Rough figures, taken from calculations and perturbed at random.

Note that the approximate r2SCAN meta-GGA E_f^vac for Ru migration by the vacancy mechanism in Mo (Im-3m, bcc, on Mo's site, paired with a vacancy of Mo) is about 3.2 eV.
The entry for diffusion of rhodium-site palladium via rhodium vacancies in Rh records the approximate r2SCAN meta-GGA E_f^vac as 1.8 eV.
Going by approximate r2SCAN meta-GGA, the E_f^vac for diffusion of nickel-site molybdenum via nickel vacancies in Ni should be about 1.54 eV.
The approximate r2SCAN meta-GGA functional places the E_f^vac for diffusion of tantalum-site indium via tantalum vacancies in bcc Ta (No. 229) at about 3.16 eV.
The entry for diffusion of copper-site gallium via copper vacancies in Cu records the approximate r2SCAN meta-GGA E_f^vac as about 1.0 eV.
The approximate r2SCAN meta-GGA value of the E_f^vac for diffusion of ruthenium-site chromium via ruthenium vacancies in Ru is 2.53 eV.
When diffusion of gold-site rhenium via gold vacancies in Au is treated with approximate r2SCAN meta-GGA, the E_f^vac is 0.2 eV.
Next is Re migration by the vacancy mechanism in Au (Fm-3m, fcc, on Au's site, paired with a vacancy of Au), where approximate r2SCAN meta-GGA puts the E_f^vac at 0.30 eV.
For diffusion of titanium-site tin via titanium vacancies in hcp Ti (No. 194), approximate r2SCAN meta-GGA gives the E_f^vac as about 2.29 eV.
Turning to diffusion of molybdenum-site tantalum via molybdenum vacancies in Mo, the approximate r2SCAN meta-GGA E_f^vac amounts to 2.6 eV.
What does approximate r2SCAN meta-GGA give for the E_f^vac of diffusion of molybdenum-site tungsten via molybdenum vacancies in Mo? about 3.3 eV.
With approximate r2SCAN meta-GGA, the E_f^vac for Mg migration by the vacancy mechanism in Ti (P63/mmc, hcp, on Ti's site, paired with a vacancy of Ti) is 2.24 eV.
Here the E_f^vac for diffusion of molybdenum-site magnesium via molybdenum vacancies in Mo is given by approximate r2SCAN meta-GGA as 3.17 eV.
Estimated E_f^vac for Al migration by the vacancy mechanism in Mo (Im-3m, bcc, on Mo's site, paired with a vacancy of Mo) (approximate r2SCAN meta-GGA): about 2.9 eV.
Approximate r2SCAN meta-GGA puts the E_f^vac for diffusion of aluminum-site rhenium via aluminum vacancies in Al (remark: The lowest form has the vacancy as far from the guest as the definition allows, so they may repel, and be kept together only by the definition) at 1.2 eV.
Using approximate r2SCAN meta-GGA, we find that the E_f^vac for diffusion of niobium-site cobalt via niobium vacancies in Nb is about 2.8 eV.
In the case of diffusion of rhodium-site aluminum via rhodium vacancies in Rh, the E_f^vac from approximate r2SCAN meta-GGA is 1.70 eV.
